Surrogate-model predictions

Q: What does ML-estimated r2SCAN+rVV10 give for La(111) on MoSi-ended Mo3Si(001) (A15 structure) (remark: this method has passed no lab check, and failed one on pairs that react)?
A: The interfacial work of separation is 3 J m-2.

Task: estimate the ML-estimated r2SCAN+rVV10 result for Im-3m Li(110) on I4/mmm Sr2TiO4(001) (remark: this method failed a lab check: work of separation).
Answer: interfacial work of separation 0.9 J m-2

Q: What does ML-estimated r2SCAN+rVV10 give for TiW(100) (Fd-3m) [bcc (100)] on a Li2Te(110) (Fm-3m) substrate (remark: this method failed a lab check: work of separation)?
A: The interfacial work of separation is 1.1 J m-2.

Q: What does ML-estimated r2SCAN+rVV10 give for Fe2B(101) (I4/mcm) on a PdGa(110) (P2_13) substrate?
A: The interfacial work of separation is 3.2 J m-2.